Machine-learning estimates, not calculations

Pmc21 ScAlN2(110) [wurtzite (10-10)] on Pnma PbBi2S4(001) was studied in estimated r²SCAN+rVV10, where its work of separation per unit area equals 1.2 J m⁻². Within estimated r²SCAN+rVV10, Cd(0001) deposited on NbN(110) (rock salt structure) (remark: this method has passed no lab check, and failed one on pairs that react) is found to have an interface separation energy of 1.9 J m⁻². Within estimated r²SCAN+rVV10, tetragonal Ba<sub>2</sub>ZnN<sub>2</sub>(001) with a trirutile MgSb<sub>2</sub>O<sub>6</sub>(100) overlayer is found to have a work of separation per unit area of 1.2 J m⁻². L12 NbIr<sub>3</sub>(111) with a tetragonal CoPt(101) overlayer was studied in estimated r²SCAN+rVV10, where its work of separation per unit area equals 5 J m⁻².